Surrogate-model predictions

| Compound | Method | Remark | Result |
|---|---|---|---|
| tetragonal ZrO2(001) covered by rhombohedral BaTiF6(10-10) | ML-estimated r2SCAN+rVV10 | - | work of interfacial separation 1.16 J/m² |
| orthorhombic PdSi(011) covered by orthorhombic NbB(111) | ML-estimated r2SCAN+rVV10 | - | work of interfacial separation 3.55 J/m² |
| bcc Ta(100) covered by cubic Co2MnGa(100) | ML-estimated r2SCAN+rVV10 | - | work of interfacial separation 4.99 J/m² |
| cubic HfW2(111) covered by bcc Ta(110) | ML-estimated r2SCAN+rVV10 | - | work of interfacial separation 6.05 J/m² |
| Fm-3m Yb(100) on Fm-3m Pt(111) | ML-estimated r2SCAN+rVV10 | - | work of interfacial separation 3.96 J/m² |
| tetragonal W5Si3(110) covered by tetragonal Nb3Si2(110) | ML-estimated r2SCAN+rVV10 | - | work of interfacial separation 4.74 J/m² |
| Pm-3n Mo3Ga(110) on P63/mmc MgMoN2(0001) | ML-estimated r2SCAN+rVV10 | this method failed a lab check: work of separation | work of interfacial separation 3.06 J/m² |
| tetragonal Sn(110) covered by TaN(11-20) [P-62m] | ML-estimated r2SCAN+rVV10 | - | work of interfacial separation 1.18 J/m² |
| F-43m ZnSe(111)B on R-3m KHoS2(0001) | ML-estimated r2SCAN+rVV10 | - | work of interfacial separation 0.78 J/m² |
| B-terminated rhombohedral MoB2-type MoB2(0001)/Pb(001) interface | ML-estimated r2SCAN+rVV10 | this method has passed no lab check, and failed one on pairs that react | work of separation (WoS) 1.43 J/m² |
| hexagonal Nb2AlC(0001) covered by Mn5Si3-type Y5Si3(10-10) | ML-estimated r2SCAN+rVV10 | - | work of interfacial separation 3.82 J/m² |
| cubic LuPd(111) covered by hexagonal Ta2GaC(0001) | ML-estimated r2SCAN+rVV10 | - | work of interfacial separation 3.56 J/m² |
| Fm-3m NiSi2(110) on P63/mmc Dy(10-10) | ML-estimated r2SCAN+rVV10 | - | work of interfacial separation 3.46 J/m² |
| tetragonal TiSb2(112) covered by monoclinic Pt3Si(110) | ML-estimated r2SCAN+rVV10 | - | work of interfacial separation 2.57 J/m² |
| rhombohedral B(01-12) covered by orthorhombic Sr2Si(100) | ML-estimated r2SCAN+rVV10 | - | work of interfacial separation 2.34 J/m² |
| cubic TaIr3(111) covered by orthorhombic CuTe(001) | ML-estimated r2SCAN+rVV10 | - | work of interfacial separation 1.63 J/m² |
| hexagonal MoS2(0001) covered by rhombohedral NaHF2(01-12) | ML-estimated r2SCAN+rVV10 | - | work of interfacial separation 0.2 J/m² |
| orthorhombic BaBr2(101) covered by fcc Co(111) | ML-estimated r2SCAN+rVV10 | this method failed a lab check: work of separation | work of interfacial separation 0.63 J/m² |
| P63/mmc Na3P(10-10) on P63mc CdSe(0001)A | ML-estimated r2SCAN+rVV10 | - | work of interfacial separation 0.7 J/m² |
| trigonal MgCl2(0001) covered by cubic TbHg(100) | ML-estimated r2SCAN+rVV10 | this method failed a lab check: work of separation | work of interfacial separation 0.42 J/m² |
| AgMg(110) on LiYF4(101) (scheelite structure) | ML-estimated r2SCAN+rVV10 | this method failed a lab check: a work of adhesion's change between two substrates | work of separation (WoS) 0.54 J/m² |
| Fm-3m BaO(100) on Fm-3m KF(100) | ML-estimated r2SCAN+rVV10 | - | work of interfacial separation 0.64 J/m² |
| rhombohedral LaSb5O12(10-14) covered by orthorhombic Co2Si(001) | ML-estimated r2SCAN+rVV10 | this method failed a lab check: work of separation | work of interfacial separation 1.8 J/m² |
| cubic ZrRh3(110) covered by hexagonal MoN(10-11) | ML-estimated r2SCAN+rVV10 | - | work of interfacial separation 3.77 J/m² |
| Fm-3m HgF2(100) on I-4 Cu2ZnSnS4(001) | ML-estimated r2SCAN+rVV10 | - | work of interfacial separation 1.18 J/m² |
| hexagonal BaAgP(10-10) covered by tetragonal BiOCl(001) | ML-estimated r2SCAN+rVV10 | - | work of interfacial separation 0.36 J/m² |
| orthorhombic LaGaO3(110) covered by rhombohedral Al4C3(0001) | ML-estimated r2SCAN+rVV10 | - | work of interfacial separation 1.2 J/m² |
| orthorhombic BaTiO3(010) covered by tetragonal W2B(001) | ML-estimated r2SCAN+rVV10 | this method failed a lab check: work of separation | work of interfacial separation 2.04 J/m² |
| tetragonal Ba2OTe(001) covered by tetragonal Ta2Se(001) | ML-estimated r2SCAN+rVV10 | this method failed a lab check: work of separation | work of interfacial separation 0.39 J/m² |
| cubic InSb(110) covered by half-Heusler LiZnP(110) | ML-estimated r2SCAN+rVV10 | - | work of interfacial separation 0.51 J/m² |
| cubic RbBr(100) covered by monoclinic TaAs2(20-1) | ML-estimated r2SCAN+rVV10 | this method failed a lab check: work of separation | work of interfacial separation 0.32 J/m² |
| bcc Ta(111) covered by pyrite-type PdSb2(111) | ML-estimated r2SCAN+rVV10 | - | work of interfacial separation 4.25 J/m² |